Machine-learning estimates, not calculations

HfZrO4 (space group Pc), Al on Zr's site next to W on Hf's site, an ordered alloy / ML-estimated hybrid DFT (HSE06) / binding energy (positive if they attract) (Fermi level at mid-gap): 0.68 eV
diamond cubic Si, substitutional Sb atom neighboring a substitutional Pd atom / estimated hybrid DFT (HSE06) (remark: shallow levels aren't counted) / transition level above valence band (+1/0): 0.52 eV